ML-r2SCAN gives melt-quenched amorphous AlSiHfOx (Al:Si:Hf = 55:36:9) (remark: a learned potential made the glass) a dielectric constant κ (static) of 7.24.

ML-r2SCAN gives amorphous Sn42In30Zn28 oxide (remark: a learned potential made the glass) a dielectric constant κ (static) of 15.2.

ML-r2SCAN predicts that melt-quenched amorphous In-Mg-O-N (cation ratio In:Mg = 74:26, N/(N+O) = 0.4) (remark: a learned potential made the glass) has a dielectric constant κ (static) of 16.9.

ML-r2SCAN gives melt-quenched amorphous titanium zirconium oxide (Ti0.86Zr0.14O2) (remark: a learned potential made the glass) a dielectric constant κ (static) of 31.1.

ML-r2SCAN gives amorphous Ge44Se26Te30 (remark: a learned potential made the glass) a dielectric constant κ (static) of 24.0.

ML-r2SCAN gives amorphous Si64Al17B12P7 oxide (remark: a learned potential made the glass) a dielectric constant κ (static) of 4.10.

ML-r2SCAN gives melt-quenched amorphous Nb–La–As–Se (33 at.% Nb, 13 at.% La, 3 at.% As and 51 at.% Se) (remark: a learned potential made the glass) a dielectric constant κ (static) of 20.7.

ML-r2SCAN predicts that melt-quenched amorphous Sb–Se–S (12 at.% Sb, 64 at.% Se and 24 at.% S) (remark: a learned potential made the glass) has a dielectric constant κ (static) of 10.3.